Calculated results with some random noise added

Calculations on substitutional P on the Si site and the O_i defect on neighbouring sites in beta-Si3N4 with approximate HSE06 yield a pair binding energy at total charge 0 of 1.29 eV.

Calculations on a complex of the Zr-on-Y substitution and Ca substituting for Y at nearest-neighbour separation in cubic Y2O3 with approximate HSE06 yield a neutral complex dissociation energy of 4.79 eV.

With approximate HSE06, we obtain for an empty O lattice site with N on the O sublattice as its nearest neighbour in HfO2 (Pca21) (remark: a level of N_O–v_O may be missing) a binding energy (positive if they attract) (N_O(-1) + v_O(+1) → N_O–v_O(0)) of -0.08 eV.

Calculations on N on Se's site next to Re on W's site in bulk 2H-WSe2 with approximate HSE06 (remark: the donor level of Re_W is probably too deep) yield a pair binding energy for a Fermi level at the valence band's top of -0.26 eV.

With approximate HSE06, we obtain for interstitial Ga, q = +1 in wurtzite AlN a migration barrier (within the (0 0 1) plane) of 0.13 eV.

With approximate r2SCAN, we obtain for Ti interstitial carrying total charge +1 in zinc-blende BAs (unpaired electrons: 3) (remark: If the spin changes on the way, to 1 unpaired electrons, the barrier in r2SCAN could be as low as 2.75 eV; If the spin changes on the way, to 1 unpaired electrons, the barrier in HSE06 could be as low as 2.76 eV) a migration barrier (in all three dimensions) of 3.07 eV.

Calculations on interstitial As with charge +3 in MgO (Fm-3m) (rock-salt) with approximate r2SCAN yield a migration energy (in all three dimensions) of 2.09 eV.

Calculations on Mg on Ti's site next to a vacancy of O in tetragonal SrTiO3 with approximate HSE06 (remark: sensitive to the host's soft mode; the perfect host can distort, which the reference lacks) yield a pair binding energy (Mg_Ti(-2) + v_O(+2) → Mg_Ti–v_O(0)) of 0.24 eV.

With approximate HSE06, we obtain for a vacant Ga site beside Ge substituting for Ga in wurtzite GaN an energy lowering upon pairing, Ge_Ga(+1) + v_Ga(-2) → Ge_Ga–v_Ga(-1) of 1.35 eV.

Calculations on a complex of the C-on-O substitution and one Cu atom in an interstitial position at nearest-neighbour separation in α-Al2O3 with approximate HSE06 (remark: a level of C_O–Cu_i may be missing) yield a +1/0 level relative to the VBM of 3.35 eV.

Calculations on Al on Ga's site next to Fe on Ga's site in β-Ga2O3 with approximate HSE06 yield a complex binding energy, Al_Ga(0) + Fe_Ga(0) → Al_Ga–Fe_Ga(0) of 0.32 eV.

With approximate HSE06, we obtain for a missing In atom beside a Cd atom occupying an In site in zinc-blende InP (F-43m) (remark: Cd_In–v_In(0) can rearrange into a lower defect; the host may rearrange around Cd_In–v_In(0); Cd_In–v_In can rearrange into a lower defect; v_In(0) can rearrange into a lower defect; the host may rearrange around v_In(0); v_In can rearrange into a lower defect) a E_B (neutral) of 2.01 eV.

Calculations on a nearest-neighbor pair of Ca replacing a La atom and a Ca_La substitution in rhombohedral LaAlO3 with approximate HSE06 yield a +1/0 level relative to the VBM of -0.04 eV.

With approximate r2SCAN, we obtain for interstitial N atoms carrying total charge +3 in HfZrO4 (Pc) (ordered ferroelectric) a long-range migration barrier (along [1 -1 0]) of 0.93 eV.

Calculations on Be migration by the interstitial mechanism in BN (P63/mmc) (hexagonal, charge +2) with approximate r2SCAN yield an activation energy for migration (within the (0 0 1) plane) of 0.4 eV.

Calculations on the Cl-on-O substitution in the first coordination shell of substitutional Cl on the O site in cuprite Cu2O with approximate HSE06 yield a +1/0 thermodynamic level (from VBM) of 0.63 eV.

Calculations on interstitial F adjacent to one F atom in an interstitial position in SiGe, ordered as zinc blende (the real alloy is random) with approximate HSE06 (remark: F_i–F_i(0) can rearrange into a lower defect; at or just beyond a band edge in HSE06) yield a transition level above valence band (0/-2) of 0.95 eV.

With approximate HSE06, we obtain for a complex of interstitial N and a single C interstitial at nearest-neighbour separation in diamond cubic Si (Fd-3m) a complex binding energy with E_F at the valence band's top of 2.6 eV.

Calculations on a B_Si substitution next to an extra, interstitial H atom in α-quartz SiO2 (P3221) with approximate HSE06 yield a fixed-charge binding energy for B_Si(0) + H_i(+1) → B_Si–H_i(+1) of 0.27 eV.

Calculations on a hydrogen interstitial beside a hafnium vacancy in HfSiO4 (I41/amd) with approximate HSE06 yield a neutral-state association energy of 5.65 eV.

With approximate HSE06, we obtain for Ga on Sb's site in zinc-blende GaSb (remark: Ga_Sb(0) may not be converged; Ga_Sb(-1) may not be converged) a charge transition level (0/-1) below the conduction band minimum of 0.51 eV.

With approximate HSE06, we obtain for one P atom in place of a host C atom and the O_C substitutional defect on neighbouring sites in C (Fd-3m) a binding energy (positive if they attract) (O_C(-1) + P_C(+1) → O_C–P_C(0)) of 3.08 eV.

With approximate HSE06, we obtain for the 0 state of Ge_i in WS2 (bulk 2H) (remark: r2SCAN's barrier changed by -0.12 eV from the smaller supercell to the larger, so it may not be converged in the cell's size) a long-range migration barrier (within the (0 0 1) plane) of 0.53 eV.

Calculations on Pd_Ta bound to a nearest-neighbour Ta vacancy in WC-type TaN with approximate r2SCAN yield a migration barrier (within the (0 0 1) plane) of 2.39 eV.